Surrogate-model predictions

A fluorine-for-oxygen substitution neighboring a niobium-for-gallium substitution in beta-Ga2O3 (C2/m) was studied in ML-DFT-HSE06, where its binding energy (positive if they attract) (between neutral defects) equals 0.02 eV.

An yttrium-for-gallium substitution neighboring a native gallium interstitial in wurtzite GaN was studied in surrogate DFT-HSE06, where its binding energy (positive if they attract) (Y_Ga(0) + Ga_i(+1) → Y_Ga–Ga_i(+1)) equals 0.36 eV.

Within surrogate DFT-HSE06, a silver-for-silicon substitution neighboring interstitial nitrogen in alpha-quartz SiO2 is found to have a binding energy (positive if they attract) (Ag_Si(-3) + N_i(-1) → Ag_Si–N_i(-4)) of -1.51 eV.

Interstitial carbon neighboring interstitial hydrogen in wurtzite AlN was studied in ML-estimated DFT-HSE06, where its binding energy (positive if they attract) (Fermi level at the conduction band's bottom) equals -0.32 eV.